Machine-learning estimates, not calculations

[ML-r2SCAN] ZnSe (F-43m), interstitial cobalt diffusion, zinc-blende, charge +2: migration energy = 0.4 eV
[ML-HSE06] β-Ga2O3, Mn substituting Ga and migrating via a Ga vacancy in the -4 charge state: migration enthalpy = 2.07 eV
[estimated HSE06] TiO2 (I41/amd), Mn migration by the vacancy mechanism, anatase, on Ti's site, paired with a vacancy of Ti, charge -3: migration barrier = 2.54 eV
[ML-estimated r2SCAN] Ge, diffusing Ga interstitials, q = 0, diamond-cubic: hopping barrier for long-range diffusion = 0.84 eV
[ML-predicted HSE06] GaAs, 0 state of diffusing O interstitials, zinc-blende: migration barrier = 2.08 eV
[ML-r2SCAN] SiC, -1 state of In_Si–V_Si pair, 3C: kinetic barrier to long-range diffusion = 4.72 eV
[surrogate r2SCAN] bixbyite Y2O3, interstitially diffusing Mn carrying total charge +4: rate-limiting migration barrier = 1.65 eV
[ML-estimated r2SCAN] fcc Ni, Sr on Ni moving with a neighbouring V_Ni: diffusion barrier = 1.68 eV
[ML-estimated r2SCAN] In2O3 (Ia-3), Cr(i)^+1, bixbyite: migration barrier = 0.75 eV
[ML-estimated HSE06] α-quartz SiO2, substitutional P on the O sublattice diffusing with a O vacancy carrying total charge +1: energy barrier for diffusion (excluding formation) = 4.09 eV
[ML-r2SCAN] ZnTe, interstitial Cr, q = +3, zinc-blende: migration barrier = 1.13 eV
[ML-predicted HSE06] GaN (P63mc), Ni migration by the interstitial mechanism, wurtzite, charge +3: diffusion barrier = 1.57 eV